amorphous Ga–Sb–S (6 at.% Ga, 6 at.% Sb and 88 at.% S)
functional: ML-r2SCAN+D3
remark: a learned potential made the glass
estimated Eg excluding tail states: 1.81 eV

amorphous Ge33Se46Te21
functional: ML-DFT-HSE06
remark: a learned potential made the glass
estimated Eg excluding tail states: 1.75 eV

amorphous Ge–As–Te–Se (24 at.% Ge, 6 at.% As, 58 at.% Te and 12 at.% Se)
functional: ML-r2SCAN+D3
remark: a learned potential made the glass
estimated Eg excluding tail states: 1.03 eV

amorphous Ge18Si31Se51
functional: ML-r2SCAN+D3
remark: a learned potential made the glass
estimated Eg excluding tail states: 1.77 eV

amorphous Ge–Si–Sb–Te (28 at.% Ge, 23 at.% Si, 13 at.% Sb and 36 at.% Te)
functional: ML-DFT-HSE06
remark: a learned potential made the glass
estimated Eg excluding tail states: 1.37 eV

amorphous Ga61Y24Al15 oxynitride with 16% N
functional: ML-DFT-HSE06
remark: a learned potential made the glass
estimated Eg including tail states: 3.80 eV

amorphous Al-Y-Si-O-N (cation ratio Al:Y:Si = 33:34:33, N/(N+O) = 0.23)
functional: ML-DFT-HSE06
remark: a learned potential made the glass
estimated Eg including tail states: 4.42 eV

amorphous Si–Se–S (13 at.% Si, 28 at.% Se and 59 at.% S)
functional: ML-r2SCAN+D3
remark: a learned potential made the glass
estimated Eg excluding tail states: 2.21 eV

amorphous Si51Ta30Sc19 oxide
functional: ML-DFT-r2SCAN
remark: a learned potential made the glass
estimated Eg including tail states: 3.98 eV

amorphous Ge–Si–Te–Se–S (26 at.% Ge, 11 at.% Si, 20 at.% Te, 33 at.% Se and 10 at.% S)
functional: ML-DFT-HSE06
remark: a learned potential made the glass
estimated Eg excluding tail states: 1.90 eV

amorphous LaMgSiOx (La:Mg:Si = 52:38:10)
functional: ML-DFT-r2SCAN
remark: a learned potential made the glass
estimated Eg including tail states: 3.87 eV

amorphous Ga–Si–S (8 at.% Ga, 17 at.% Si and 75 at.% S)
functional: ML-r2SCAN+D3
remark: a learned potential made the glass
estimated Eg excluding tail states: 2.32 eV